Surrogate-model predictions

We ran ML-HSE06 hybrid DFT on F at the C position next to S at the Si position in 4H-silicon carbide in #186 (remark: shallow levels aren't counted) and found that its transition level above valence band (+2/+1) is 1.41 eV.
We ran ML-estimated HSE06 hybrid DFT on La at the Hf position next to P at the Hf position in monoclinic hafnia (remark: shallow levels aren't counted) and found that its transition level above valence band (-2/-4) is 5.26 eV.